Estimates for ideal, clean interfaces

[ML-predicted r2SCAN+rVV10] Hf5Te4(110) on CdTe(110) (remark: this method failed a lab check: work of separation): work of separation = 0.48 J/m²
[ML-predicted r2SCAN+rVV10] Pm-3m RuAl(110) on Fm-3m PbS(100) (remark: this method failed a lab check: work of separation): work of separation = 1.8 J/m²
[ML-predicted r2SCAN+rVV10] TiGa3(112) on Ni3B(011): work of separation = 3.87 J/m²
[ML-predicted r2SCAN+rVV10] ZrIr3(100) on Ti3InN(100): work of separation = 5.1 J/m²